Estimates, from a fitted model

# ML-estimated stiffness coefficient C11 [GPa]; ML-estimated thermal conductivity [W/(cm K)]
ordered In₀.₂₅Ga₀.₇₅As: 100, 0.104
Si₀.₉₉Ir₀.₀₁: 160, 0.501
NaMgMn₂F₉: 110, 0.0216
Cs₀.₇₈Rb₁.₂₂: 3.7, 0.239
VGa: 200, 0.192
CaTlF3 [Pm-3m]: 100, 0.0142
Mo(WO4)2: 250, 0.057
TlLiSeO4: 52, 0.0099
Sm₂Cd₂Ni₃: 120, 0.185
SrAs₂O₆: 270, 0.073
F: 6.3, 0.0233
Pt₀.₉₁Ir₀.₀₉: 360, 0.440
Be₂Si₀.₈₅Ge₀.₁₅O₄: 320, 0.143
Ta₂MgZn₃O₉: 260, 0.0268
ClMo: 61, 0.053
TiNbCu: 200, 0.258
Rb₄ZrPb₂O₈: 110, 0.0123
Al₀.₉₅Ga₀.₀₅As: 110, 0.303
FeCoPt: 270, 0.57
Ba₃Ce₂Al₆O₁₅: 170, 0.0211
RbGaB2Te2S3: 45, 0.0145
CrAlCu₂: 140, 0.398
TlNiCl₃: 44, 0.0083
Hf₀.₇₁Y₀.₂₉O₁.₉₀₉: 330, 0.0287